Machine-learning estimates, not calculations

MgO in Fm-3m, Ti on Mg's site next to interstitial vanadium (V, which isn't a vacancy) / ML-predicted HSE06 hybrid DFT (remark: shallow levels aren't counted) / E_CBM - E(0/-1): 0.25 eV
2H-WSe2 in P63/mmc, P on Se's site next to Zr on W's site / estimated HSE06 hybrid DFT (remark: shallow levels aren't counted) / E_CBM - E(-1/-2): 0.78 eV
monoclinic Ga₂O₃, niobium–cobalt complex (Nb_Ga–Coᵢ) / ML-HSE06 hybrid DFT (remark: shallow levels aren't counted) / E_CBM - E(+3/+2): 1.84 eV
rutile SnO2 in P42/mnm, vacancy of O next to interstitial Fe / estimated HSE06 hybrid DFT (remark: shallow levels aren't counted) / E_CBM - E(+2/+1): 0.61 eV
4H-SiC, chlorine–fluorine complex (Cl_Si–Fᵢ) / surrogate HSE06 hybrid DFT (remark: shallow levels aren't counted) / E_CBM - E(+2/+1): 1.63 eV
C in Fd3̄m, chlorine–sulfur complex (Cl_C–S_C) / ML-estimated HSE06 hybrid DFT (remark: shallow levels aren't counted) / E_CBM - E(+2/+1): 3.78 eV
As1 Ga1, boron–manganese complex (B_Ga–Mnᵢ) / estimated HSE06 hybrid DFT (remark: shallow levels aren't counted) / E_CBM - E(+2/+1): 1.03 eV
molybdenite (MoS₂) in P6₃/mmc, nitrogen–antimony complex (N_S–Sb_Mo) / estimated HSE06 hybrid DFT (remark: shallow levels aren't counted) / E_CBM - E(0/-1): 1.24 eV
m-ZrO₂, sulfur–chlorine complex (S_O–Clᵢ) / ML-estimated HSE06 hybrid DFT (remark: shallow levels aren't counted) / E_CBM - E(+1/0): 2.57 eV
HfSiO4 in I41/amd, Ge on Hf's site next to a vacancy of Si / surrogate HSE06 hybrid DFT (remark: shallow levels aren't counted) / E_CBM - E(+1/0): 6.66 eV
diamond cubic Si in Fd-3m, Pd on Si's site next to Pd on Si's site / ML-predicted HSE06 hybrid DFT (remark: shallow levels aren't counted) / E_CBM - E(-1/-2): 0.08 eV
Ga1 In1 O4 Zn1 in P2/m, oxygen–oxygen complex (O_In–Oᵢ), compositionally ordered alloy / ML-HSE06 hybrid DFT (remark: shallow levels aren't counted) / E_CBM - E(0/-1): 1.03 eV